# Properties predicted by machine learning for materials that may not exist (not simulated directly)

Calculations on a β-(AlₓSc₁₋ₓ)₂O₃ (x = 0.125)/β-AlGaO₃ heterostructure, (010) orientation, at the in-plane lattice constant of β-Ga₂O₃ with an ML model of a dielectric-dependent hybrid + SOC (remark: this method failed a lab check) yield a hole barrier from the first layer into the second of 0.11 eV.
Calculations on non-crystalline In₁₅.₁Hf₁₀.₄Ti₁₀.₄O₆₄.₂ with ML-r²SCAN+rVV10 (remark: a learned potential made the glass) yield a density of 6.94 g/cm³.
Calculations on a KNbO₃/LaₓY₁₋ₓScO₃ (x = 0.5) heterostructure, (001) orientation, at the in-plane lattice constant of BaSnO₃ with an ML model of a dielectric-dependent hybrid + SOC (remark: this method failed a lab check) yield a hole barrier from the first layer into the second of 0.35 eV.
With ML-r²SCAN+rVV10, we obtain for LuS2 (space group P-6m2) a bulk modulus of 74 GPa.
With ML-r²SCAN, quasi-harmonic to first order, we obtain for Hf₂Sm₂O₇ (space group #14) a mean linear thermal expansion at 300 K by r2SCAN of 5.9 10⁻⁶/K.
Calculations on a zirconium-for-actinium substitution in Mg₃Ac₁₀Sr₂Si₅N₂₀ (space group #1) with ML-r²SCAN with HSE06 band edges (remark: further charges may be stable) yield a transition level above valence band (+1/0) of 2.34 eV.
With ML-r²SCAN+rVV10, we obtain for non-crystalline Si₁₂.₇Lu₁₂.₄B₇.₁Al₅.₂O₆₂.₅ (remark: a learned potential made the glass) a density of 4.79 g/cm³.
Calculations on Mg on As's site in As2Se3 (space group C2/m) with ML-r²SCAN+rVV10 with HSE06 band edges (remark: further charges may be stable) yield a transition level above valence band (0/-1) of 0.00 eV.